Output of a DFT surrogate for known or invented materials:

Calculations on the (310) surface plane of Ta3TiN4 (I4/m) with ML-r2SCAN meta-GGA yield an E_vac − EF of 3.03 eV. Calculations on Ac2OSe2 (R3) with ML-r2SCAN meta-GGA yield an ε(0) of 16.8. Calculations on bismuth in tantalum at 850 K with ML-r2SCAN meta-GGA yield a grain boundary segregation free energy of -0.70 eV. With ML-r²SCAN+rVV10, we obtain for AuSBr (Pnma) a formation energy from the elements of -0.15 eV per atom. With ML-r2SCAN meta-GGA, we obtain for Y4Ta12O35S (Cm) a bulk modulus of 184 GPa. With ML-optB86b-vdW, we obtain for Au4GaGe (P4/mmm) a formation energy from the elements of -0.02 eV per atom. With ML-r²SCAN+rVV10 with HSE06 band edges, we obtain for P6/mmm YCo5(0001) on P4/nmm NaMgAs(001), fit 2 (remark: this method failed a lab check) an electron Schottky barrier of 0.33 eV. Calculations on Fm-3m AcH2(110) on P63/mcm Zr5Si3(10-10) with ML-r²SCAN+rVV10 (remark: this method failed a lab check) yield a W_sep of 1.99 J m⁻².